Predictions of a model fitted to DFT for materials that may not exist.

formula  space group  method  rigidity modulus [GPa]
MgInSbTe  Cc  ML-r2SCAN+rVV10  15.9